Values estimated by a neural network for real and hypothetical materials (not first-principles results)

Calculations on the Sb_Sc + Sc_Sb antisite pair in cubic ScSb (scandium antimonide) (space group Fm-3m) (charge: 0) with ML-r²SCAN+rVV10 yield a formation energy of a close antisite pair of 6.88 eV.

Calculations on the In_Ge + Ge_In antisite pair in rhombohedral Ge3In3K2Pt9Y3 (space group R3m) (charge: 0) with ML-DFT-r2SCAN yield a formation energy of a close antisite pair of 0.00 eV.

With ML-DFT-r2SCAN, we obtain for the La_Sr + Sr_La antisite pair in orthorhombic La2O4Sr (space group Pnma) (charge: 0) a formation energy of a close antisite pair of 0.37 eV.

With ML-r²SCAN+rVV10, we obtain for the Bi_Sb + Sb_Bi antisite pair in orthorhombic BiS3Sb (space group Pnma) (charge: 0) a formation energy of a close antisite pair of 0.05 eV.

Calculations on the Al_Ti + Ti_Al antisite pair in hexagonal Al10Ti3 (space group P63/mmc) (charge: 0) with ML-DFT-r2SCAN yield a formation energy of a close antisite pair of 1.54 eV.

With ML-DFT-r2SCAN, we obtain for Mn and Al on each other's sites in Y2MnAl4Ge (space group Pmm2) (charge: 0) a formation energy of a close antisite pair of 0.63 eV.

With ML-DFT-r2SCAN, we obtain for Pt and Ag on each other's sites in Pt5Ag7 (space group Pm) (charge: 0) a formation energy of a close antisite pair of 0.01 eV.

Calculations on the Cu_Hg + Hg_Cu antisite pair in tetragonal Ag2Cu6Hg3S16Tl6 (space group P4/n) (charge: 0) with ML-DFT-r2SCAN yield a formation energy of a close antisite pair of 0.14 eV.

Calculations on the Te_Hf + Hf_Te antisite pair in monoclinic Hf2Te13 (space group C2/m) (charge: 0) with ML-r²SCAN+rVV10 yield a formation energy of a close antisite pair of 1.65 eV.

With ML-r²SCAN+rVV10, we obtain for O and Hf on each other's sites in BaSrHfZrO6 (space group F-43m) (charge: 0) a formation energy of a close antisite pair of 10.85 eV.

Calculations on the Ba_La + La_Ba antisite pair in triclinic BaLa4O7 (space group P-1) (charge: 0) with ML-DFT-r2SCAN yield a formation energy of a close antisite pair of 0.56 eV.

With ML-DFT-r2SCAN, we obtain for the Ga_Pd + Pd_Ga antisite pair in orthorhombic Ga2Pd7 (space group Fmmm) (charge: 0) a formation energy of a close antisite pair of 0.80 eV.

With ML-DFT-r2SCAN, we obtain for the Nb_Al + Al_Nb antisite pair in trigonal AlB3Nb12V2 (space group P3) (charge: 0) a formation energy of a close antisite pair of 0.67 eV.

With ML-DFT-r2SCAN, we obtain for the Ru_Mn + Mn_Ru antisite pair in tetragonal MnRu2V3 (space group P4/mmm) (charge: 0) a formation energy of a close antisite pair of 0.06 eV.

Calculations on C and Bi on each other's sites in Ta2CBi2 (space group R-3m) (charge: 0) with ML-DFT-r2SCAN yield a formation energy of a close antisite pair of 4.57 eV.

Calculations on C and Y on each other's sites in Y3AlC3 (space group Pmma) (charge: 0) with ML-DFT-r2SCAN yield a formation energy of a close antisite pair of 7.20 eV.

With ML-DFT-r2SCAN, we obtain for the Mg_Ni + Ni_Mg antisite pair in hexagonal CaMgNi (space group P-62m) (charge: 0) a formation energy of a close antisite pair of 0.76 eV.

With ML-r²SCAN+U, we obtain for the Zr_Mn + Mn_Zr antisite pair in rhombohedral La2MnO6Zr (space group R-3) (charge: 0) a formation energy of a close antisite pair of 0.39 eV.

With ML-r²SCAN+U, we obtain for the Rh_La + La_Rh antisite pair in triclinic CuLa2O6Rh (space group P-1) (charge: 0) a formation energy of a close antisite pair of 3.21 eV.

Calculations on the In_P + P_In antisite pair in triclinic InPO4 (indium(III) phosphate) (space group P-1) (charge: 0) with ML-DFT-r2SCAN yield a formation energy of a close antisite pair of 4.80 eV.

With ML-DFT-r2SCAN, we obtain for Co and Mn on each other's sites in MnCoNi2 (space group P4/mmm) (charge: 0) a formation energy of a close antisite pair of 0.11 eV.

Calculations on the Co_Sc + Sc_Co antisite pair in B2 CoSc (charge: 0) with ML-DFT-r2SCAN yield a formation energy of a close antisite pair of 3.07 eV.

Calculations on the Bi_P + P_Bi antisite pair in trigonal BiPO4 (bismuth(III) phosphate) (space group P31m) (charge: 0) with ML-DFT-r2SCAN yield a formation energy of a close antisite pair of 3.44 eV.

Calculations on the Ni_Ga + Ga_Ni antisite pair in orthorhombic Ga4Ni (space group Ccce) (charge: 0) with ML-DFT-r2SCAN yield a formation energy of a close antisite pair of 1.15 eV.